Surrogate-model predictions

4H-SiC, complex of N on the Si site and a H atom at an interstitial site; surrogate HSE06; energy lowering upon pairing, N_Si(+1) + H_i(+1) → N_Si–H_i(+2): 0.91 eV
wurtzite GaN, 1NN complex of Mg substituting for Ga with an extra H atom between lattice sites; ML-HSE06; binding energy of the complex formed via Mg_Ga(-1) + H_i(+1) → Mg_Ga–H_i(0): 1.12 eV
HfO2 [Pca21], Zr on Hf's site next to interstitial Ni; ML-predicted HSE06; fixed-charge binding energy (q = +1): 0.04 eV
α-Al2O3, Ge at an Al site paired with Lu at an Al site; ML-estimated HSE06; neutral-state association energy: 0.12 eV
silicon, substitutional Al on the Si site immediately neighbouring Ag at a site normally held by Si; estimated HSE06; E_B (neutral): 1.37 eV
zinc-blende GaAs, Nb on Ga's site next to interstitial H; surrogate HSE06; energy released by the reaction Nb_Ga(+1) + H_i(-1) → Nb_Ga–H_i(0): 0.98 eV
monoclinic Ga2O3, 1NN complex of substitutional Hf on the Ga site with substitutional Na on the Ga site; ML-predicted HSE06; pair binding energy at total charge +1: 0.29 eV
wurtzite AlN, complex of B replacing an Al atom and an extra, interstitial Fe atom; ML-HSE06; binding energy (positive if they attract) (B_Al(0) + Fe_i(+1) → B_Al–Fe_i(+1)): 0.82 eV